Formula & Space group & Theory & Result \\
\hline
Cr$_4$Ti$_5$NO$_{18}$ & P1 & ML-HSE06, on the structure from r²SCAN+U & electronic permittivity 6.22 \\
Hf$_2$Se$_5$ & P2$_1$/m & ML-HSE06 & electronic permittivity 9.0 \\
H1 Na1 O4 Si1 Zn1 & P212121 & ML-HSE06 & electronic permittivity 2.54 \\
TaSe$_2$F & Cc & ML-r2SCAN & electronic permittivity by r2SCAN 7.65 \\
MgMnTiO$_4$ & Imma & ML-HSE06 & electronic permittivity 4.24 \\
LiSrRhH$_6$ & F-43m & ML-r2SCAN & electronic permittivity by r2SCAN 3.82 \\
La4Ga2O9 & P21/c & ML-r2SCAN & electronic permittivity 3.79 \\
La$_2$S$_3$O$_{12}$ & P-42$_1$m & ML-r²SCAN0 & electronic permittivity 2.39 \\